Q: What does ML-r2SCAN with HSE06 band edges give for the AlSb (001)/Ti₂N interface (remark: this method failed a lab check)?
A: The electron injection barrier is 1.03 eV.